Surrogate-model predictions

I-42d CuInTe2(110) on R-3m KSmS2(10-14) was studied in ML-estimated r²SCAN+rVV10, where its interfacial work of separation equals 0.43 J m-2.

Cu(111) on top of SrGa₄(103) was studied in ML-estimated r²SCAN+rVV10, where its interfacial work of separation equals 2.19 J m-2.

the W(110)–N-terminated Ti₃AlN(111) interface was studied in ML-estimated r²SCAN+rVV10 (remark: this method has passed no lab check, and failed one on pairs that react), where its interfacial work of separation equals 4.79 J m-2.

Re(0001) on top of Cu₂HgSiS₄(010) was studied in ML-estimated r²SCAN+rVV10 (remark: this method failed a lab check: work of separation), where its interfacial work of separation equals 1.85 J m-2.